Surrogate-model predictions

{"formula": "InGaZnO4", "sg": "P2/m", "case": "P_In-Ti_In complex, an ordered alloy", "xc": "estimated HSE06", "binding energy (positive if they attract) (P_In(0) + Ti_In(+1) → P_In–Ti_In(+1)) [eV]": 0.29}
{"formula": "MgO", "sg": "Fm-3m", "case": "Y on Mg's site next to interstitial H", "xc": "estimated HSE06", "stabilization energy of the pair in Y_Mg(+1) + H_i(-1) → Y_Mg–H_i(0) [eV]": 1.06}
{"formula": "wurtzite ZnO", "sg": "P63mc", "case": "interstitial Na beside Nb on the Zn site", "xc": "ML-HSE06", "binding energy (positive if they attract) (Nb_Zn(+3) + Na_i(+1) → Nb_Zn–Na_i(+4)) [eV]": -1.34}
{"formula": "SnO", "sg": "P4/nmm", "case": "-1 state of interstitial Sb atoms, tetragonal", "xc": "ML-r2SCAN", "rate-limiting migration barrier [eV]": 0.75}